However they are worded, all statements below give machine-learned estimates of the named method's results, not calculations or measurements. Some random noise has been added.

System: the Ag interstitial at the amorphous Si0.9Ge0.1O2/Si(001) interface (remark: an idealized interface; a learned potential made the glass); functional: ML-predicted r2SCAN; segregation energy (final minus initial energy as the dopant leaves the semiconductor interior for the best interface site): about -2.76 eV.
The interfacial segregation energy (energy at the preferred interface site, taking the semiconductor interior as zero) obtained with ML-predicted r2SCAN for interstitial Li at an interface site in the TiC/Ge(111) stack (remark: an idealized interface) is -0.4 eV.
[ML-predicted r2SCAN] The energy of segregation (dopant at the optimal interface site minus dopant in the semiconductor) for one Cl atom in an interstitial position at the boundary between Si(110) and a film of IrGa (remark: an idealized interface) is -3.5 eV.
Evaluating the minimum segregation energy (interface minus semiconductor interior, at the most favourable site) for the Be_Ge substitutional defect at the interface that Ge(111) forms with GdSi2 (remark: an idealized interface) with ML-predicted r2SCAN gives -1.0 eV.
For one As atom in place of a host Si atom in the interfacial region of Zr3Au/Si(110) (remark: an idealized interface), the ML-predicted r2SCAN segregation energy per atom (most stable interface position minus a position inside the semiconductor) is -0.51 eV.
With the ML-predicted r2SCAN functional, the segregation energy (negative when the best interface site is more stable than a site inside the semiconductor) for Sb substituting for Ge at the boundary between Ge(001) and a film of Nb5Si3 (remark: an idealized interface) works out to about -1.1 eV.
The ML-predicted r2SCAN segregation energy (minimum dopant energy over interface sites minus its energy within the semiconductor) for S on the Ge sublattice at the plane of contact between Ir and Ge(001) (remark: an idealized interface) is -2.30 eV.
Within the ML-predicted r2SCAN approximation, the best-site segregation energy for one Sc atom in an interstitial position at the junction of Er and Si(111) (remark: an idealized interface) takes the value -0.7 eV.
For the interface segregation energy (lowest-energy interface site minus semiconductor bulk site) of substitutional S where PtGe2 meets Si(110) (remark: an idealized interface), ML-predicted r2SCAN yields -2.4 eV.
